These calculated values have been blurred a little, so none is exact.

With exchange and correlation described by approximate DFT-HSE06, the metastable transition level below conduction band (0/-1) for F_O-F_O in monoclinic ordered Hf₀.₅Zr₀.₅O₂ (Pc, an ordered alloy) is 0.15 eV.
Checked the approximate DFT-r2SCAN lowest energy found relative to the nearest pair (charge -1, 4.56 Å apart) for Hf_Zr-Sc_Zr in monoclinic ZrO₂ and got about 0.1 eV.
The predicted migration barrier (in all three dimensions) for As migration by the interstitial mechanism in HfSiO4 (I41/amd, zircon-type, charge +3), using approximate DFT-HSE06, is about 1.38 eV.
Result for Zn on Sn's site in rutile SnO2 (P42/mnm), approximate DFT-HSE06 level, transition level below conduction band (+1/0): 2.1 eV.
If you need the energy relative to the main interface site (in place of N, in the interior of GaN) for the Al₀.₂₅Ga₀.₇₅N/GaN(0001) heterojunction with an interfacial Te_N defect (2.85×10¹⁴ per cm²), approximate DFT-HSE06 gives about 0.03 eV.
According to approximate DFT-r2SCAN, the segregation energy (from the interior of InP) for S in place of As or P at the interface of In0.5Al0.5As on InP(001) (1.43×10¹⁴ per cm²) equals -0.02 eV.
In this work, the hole barrier from the lower sheet into the upper for MoSe2 on HfNCl (remark: this method failed a lab check: barrier for holes) at the approximate r2SCAN+rVV10 with HSE06 band edges level is about -1.8 eV.
Within approximate DFT-r2SCAN, the top of the highest hop in which the guest moves for O-vacancy-assisted migration of O-site Cl in rock-salt MgO (Fm3̄m, 1+ charge state) (remark: At the highest saddle the closed shell isn't the lowest electronic state) comes to 4.44 eV.
Note on ScAs in contact with InP(110) (remark: this method failed a lab check: a barrier's change between two contacts on one III–V crystal; this method failed a lab check: a barrier's change between two nitrides or other such compounds on Si or Ge): electron barrier with approximate r2SCAN with HSE06 band edges is about 0.28 eV.
As for P63/mmc AuSn(10-11) on F-43m GaAs(110) (remark: this method failed a lab check: a barrier's change between two metals on one substrate), the hole barrier with approximate r2SCAN+rVV10 with HSE06 band edges comes out at 0.80 eV.
For the binding energy (positive if they attract) (N_O(+2) + Y_Zr(-1) → N_O–Y_Zr(+1)) of N_O-Y_Zr in zircon (ZrSiO₄) (remark: the host may rearrange around N_O–Y_Zr(+1)), approximate DFT-HSE06 yields about 0.8 eV.
This section concerns Sb_Si at the a-Ti₀.₅₀(Si,Ge)0.50/Si₀.₅Ge₀.₅ interface (wide sample 1, layer 2, site 1, nearest neighbors: 3 Ge, 1 Si), whose segregation energy from the bulk in approximate r2SCAN (VASP, relaxed) is about -0.6 eV.
The approximate r2SCAN+rVV10 data give the unrelaxed work of separation for 1L-HfS₂/NbC(100) as 1.3 J/m².
The short answer is that the approximate DFT-HSE06 transition level above valence band (0/-1) for C_N-C_N in hexagonal BN is 1.79 eV.
The approximate DFT-r2SCAN functional places the free energy of segregation to grain boundaries for Sb-doped Ta at 750 K at -0.85 eV.
